## ZnUO4 [Pbcm], N on O's site
ML-HSE06 results
remark: further charges may be stable
ε(1+/0) − E<sub>v</sub>: 0.91 eV

## ZnGa<sub>4</sub>As<sub>4</sub>S [R3m], O incorporated on the As sublattice
ML-r2SCAN with HSE06 band edges results
remark: further charges may be stable
ε(1+/0) − E<sub>v</sub>: 1.16 eV

## RbCdCl3 [Pnma], interstitial Cl
ML-HSE06 results
remark: further charges may be stable
ε(1+/0) − E<sub>v</sub>: 1.94 eV

## Ag<sub>2</sub>InFeO<sub>4</sub> [P-3m1], antisite In on the Ag sublattice
ML-HSE06 results
remark: further charges may be stable
ε(1+/0) − E<sub>v</sub>: 1.23 eV

## Ba7Zr(BO3)6 [R-3], La on Ba's site
ML-HSE06 results
remark: further charges may be stable
ε(1+/0) − E<sub>v</sub>: 4.72 eV

## MnLa<sub>2</sub>O<sub>4</sub> [Fd-3m], Cr incorporated on the La sublattice
ML-HSE06 results
remark: further charges may be stable
ε(1+/0) − E<sub>v</sub>: 1.12 eV

## Cu<sub>2</sub>ZnSiS<sub>4</sub> [I-42m], Mg incorporated on the Cu sublattice
ML-HSE06 results
remark: further charges may be stable
ε(1+/0) − E<sub>v</sub>: 2.48 eV

## Ca5In2P6 [Pbam], Mn on In's site
ML-DD-RSH-CAM results
remark: further charges may be stable
ε(1+/0) − E<sub>v</sub>: 0.01 eV

## BaV<sub>2</sub>TeO<sub>8</sub> [P2<sub>1</sub>/c], Br incorporated on the O sublattice
ML-r2SCAN with HSE06 band edges results
remark: further charges may be stable
ε(1+/0) − E<sub>v</sub>: 2.07 eV

## CsCu<sub>2</sub>VS<sub>4</sub> [Ama2], Mo incorporated on the vanadium sublattice
ML-r2SCAN with HSE06 band edges results
remark: further charges may be stable
ε(1+/0) − E<sub>v</sub>: 1.29 eV

## Al<sub>9</sub>Ga<sub>3</sub>As<sub>4</sub>P<sub>8</sub> [I222], Se incorporated on the P sublattice
ML-HSE06 results
remark: further charges may be stable
ε(1+/0) − E<sub>v</sub>: 2.04 eV

## La15GdO24 [C2], Y on Gd's site
ML-HSE06 results
remark: further charges may be stable
ε(1+/0) − E<sub>v</sub>: 0.53 eV

## Lu<sub>2</sub>WO<sub>6</sub> [P2/c], Zr incorporated on the Lu sublattice
ML-r2SCAN with HSE06 band edges results
remark: further charges may be stable
ε(1+/0) − E<sub>v</sub>: 3.81 eV

## NaLiW2O6F2 [Pm], O vacancy
ML-HSE06 results
remark: further charges may be stable
ε(1+/0) − E<sub>v</sub>: 3.98 eV

## CaTl<sub>3</sub>Ge<sub>4</sub>Se<sub>11</sub> [P-1], vacancy on the Se sublattice
ML-r2SCAN+rVV10 with HSE06 band edges results
remark: further charges may be stable
ε(1+/0) − E<sub>v</sub>: 0.33 eV

## CuBS2 [I-42d], S on B's site
ML-r2SCAN with HSE06 band edges results
remark: further charges may be stable
ε(1+/0) − E<sub>v</sub>: 0.48 eV